# Machine-learning estimates for materials that may not exist (not first-principles results)

- interface between a-Sn<sub>0.7</sub>Si<sub>0.3</sub>O<sub>2</sub> and MoSe<sub>2</sub> monolayer: ML-r2SCAN with hybrid band edges (remark: a learned potential made the glass; this method failed a lab check) electron tunneling barrier -1.11 eV
- amorphous Si<sub>0.66</sub>La<sub>0.34</sub>O<sub>1.83</sub>: ML-r2SCAN (remark: a learned potential made the glass) formation energy -3.21 eV per atom
- Nb<sub>2</sub>Na<sub>4</sub>S<sub>11</sub> in C2, (100) surface: ML-r2SCAN+rVV10 surface energy per unit area 0.23 J/m^2
- Pd<sub>2</sub>In<sub>5</sub>Al<sub>5</sub>ScZr in Pm-3m: ML-r2SCAN ρ(300 K) 20.0 μΩ-cm